Machine-learning estimates, not calculations

formula  symmetry  system  method  remark  result
MgO  Fm-3m  La on Mg's site next to a vacancy of O  ML-estimated HSE06  shallow levels aren't counted  charge-state transition level (1+/0) referenced to the VBM 6.18 eV
bixbyite In2O3  Ia-3  Be on In's site next to Ca on In's site  ML-HSE06  -  binding energy E$_b$ (energy released on pairing) for E$_F$ = E$_v$ + E$_g$/2 0.5 eV
wurtzite GaN  -  N-site Si neighboring N-site As  surrogate HSE06  shallow levels aren't counted  charge-state transition level (0/1−) referenced to the VBM 1.9 eV
monoclinic HfO$_2$  No. 14  hafnium divacancy  ML-estimated HSE06  -  binding energy E$_b$ (energy released on pairing) for V$_{\mathrm{Hf}}$ (q = -2) + V$_{\mathrm{Hf}}$ (q = -1) ⇌ (V$_{\mathrm{Hf}}$-V$_{\mathrm{Hf}}$) (q = -3) 1.54 eV
α-quartz SiO$_2$  -  native O interstitial neighboring a Na interstitial defect  ML-predicted HSE06  shallow levels aren't counted  charge-state transition level (1+/0) referenced to the VBM 2.76 eV
4H-SiC  No. 186  Li interstitial defect neighboring C-site Fe  ML-HSE06  -  binding energy E$_b$ (energy released on pairing) for E$_F$ = E$_v$ + E$_g$/2 0.92 eV
tetragonal SnO  -  Sn-site In neighboring Sn-site Ge  ML-HSE06  shallow levels aren't counted  charge-state transition level (0/1−) referenced to the VBM 0.08 eV
wurtzite AlN  No. 186  Al-site Ti neighboring Al-site Ba  ML-HSE06  -  binding energy E$_b$ (energy released on pairing) for Ba$_{\mathrm{Al}}$ (q = 0) + Ti$_{\mathrm{Al}}$ (q = +1) ⇌ (Ba$_{\mathrm{Al}}$-Ti$_{\mathrm{Al}}$) (q = +1) 0.52 eV
α-Al2O3  R-3c  Li on Al's site next to Si on Al's site  ML-HSE06  shallow levels aren't counted  charge-state transition level (0/1−) referenced to the VBM 1.12 eV
ZB InP  -  P-site C neighboring In-site Ag  estimated HSE06  -  binding energy E$_b$ (energy released on pairing) for Ag$_{\mathrm{In}}$ (q = -1) + C$_{\mathrm{P}}$ (q = -1) ⇌ (Ag$_{\mathrm{In}}$-C$_{\mathrm{P}}$) (q = -2) -0.22 eV
zinc-blende CdTe  F-43m  Cl on Te's site next to P on Te's site  ML-estimated HSE06  -  binding energy E$_b$ (energy released on pairing) for Cl$_{\mathrm{Te}}$ (q = +1) + P$_{\mathrm{Te}}$ (q = -1) ⇌ (Cl$_{\mathrm{Te}}$-P$_{\mathrm{Te}}$) (q = 0) 0.37 eV
ZrSiO4  I41/amd  N on O's site next to Sc on Si's site  estimated HSE06  -  binding energy E$_b$ (energy released on pairing) for neutral defects 1.69 eV
ordered Hf$_{0.5}$Zr$_{0.5}$O$_2$  No. 7  Zr-site Mg neighboring Hf-site Ca, ordered alloy structure  estimated HSE06  shallow levels aren't counted  charge-state transition level (1−/2−) referenced to the VBM 1.33 eV
diamond cubic Si  No. 227  O interstitial defect neighboring Pd at a substitutional site  ML-predicted HSE06  -  binding energy E$_b$ (energy released on pairing) for Pd$_{\mathrm{Si}}$ (q = +1) + O$_{\mathrm{i}}$ (q = 0) ⇌ (Pd$_{\mathrm{Si}}$-O$_{\mathrm{i}}$) (q = +1) 0.36 eV
sphalerite ZnTe  -  N interstitial defect neighboring Zn-site Y  surrogate HSE06  -  binding energy E$_b$ (energy released on pairing) for neutral defects 2.49 eV
ZnGaInO$_4$  No. 10  Zn-site Al neighboring In-site Ag, ordered alloy structure  surrogate HSE06  -  binding energy E$_b$ (energy released on pairing) for Ag$_{\mathrm{In}}$ (q = +1) + Al$_{\mathrm{Zn}}$ (q = +1) ⇌ (Ag$_{\mathrm{In}}$-Al$_{\mathrm{Zn}}$) (q = +2) -0.19 eV
monoclinic ZrO$_2$  No. 14  Zr-site Mn neighboring Zr-site Ge  ML-predicted HSE06  -  binding energy E$_b$ (energy released on pairing) for E$_F$ = E$_v$ + E$_g$/2 0.22 eV
β-Ga$_2$O$_3$  -  vacancy-assisted diffusion of substitutional W on Ga sites, net charge 0  ML-HSE06  -  migration barrier 3.16 eV
Si2N2O  Cmc21  C on N's site next to K on Si's site  ML-HSE06  shallow levels aren't counted  charge-state transition level (2+/1+) referenced to the VBM 0.8 eV
rutile SnO$_2$  -  O-site N neighboring Sn-site Mg  surrogate HSE06  -  binding energy E$_b$ (energy released on pairing) for neutral defects 1.71 eV
bixbyite Y$_2$O$_3$  -  diffusion of interstitial Nb, net charge +5  ML-HSE06  -  migration barrier 2.04 eV
α-quartz GeO$_2$  -  diffusion of interstitial Ag, net charge 0  ML-predicted r2SCAN  -  migration barrier 0.19 eV
zinc-blende BN  -  vacancy-assisted diffusion of substitutional Cd on B sites, net charge -4  ML-estimated r2SCAN  -  migration barrier 3.34 eV
β-Si$_3$N$_4$  -  N-site Te neighboring Si-site Mg  surrogate HSE06  -  binding energy E$_b$ (energy released on pairing) for Mg$_{\mathrm{Si}}$ (q = 0) + Te$_{\mathrm{N}}$ (q = +2) + h⁺ ⇌ (Mg$_{\mathrm{Si}}$-Te$_{\mathrm{N}}$) (q = +3) 4.8 eV